Properties predicted by machine learning for materials that may not exist (not first-principles results)

ML-r²SCAN run on ZrCuB4 [P1] finished: imaginary permittivity ε″ at 633 nm = 16.4
ML-r²SCAN run on Ca₂TiTaN₄ [P2/m, no. 10] finished: absorptive part of the interband relative permittivity at 3 eV = 8.0
ML-r²SCAN run on Ca₅SnGe₃Pt₂O₂ [R3̄m, no. 166] finished: mean imaginary dielectric constant ε₂ due to interband transitions at wavelengths of 800 to 2500 nm = 10.6
ML-r²SCAN run on Cs₂AgAlCl₆ [Fm3̄m, no. 225], neutral Va_Cl defect, Cl-rich chemical potentials finished: formation energy before geometry optimization = 3.75 eV
ML-r²SCAN run on SrCaInSi3 [Fmmm] finished: R(633 nm) = 37.2 %
ML-r²SCAN run on AuSc₂NpO₈ [C2/m, no. 12] finished: E_coh per atom = 5.81 eV per atom
ML-r2SCAN+rVV10 run on GeSi glass (atomic ratio Ge:Si = 86:14) (remark: a learned potential made the glass) finished: average coordination number Z = 4.5
ML-r2SCAN+rVV10 run on C₁₆H₁₈AuCl₂SeO₂ [P1̄, no. 2] finished: SOC-corrected formation energy = -0.14 eV per atom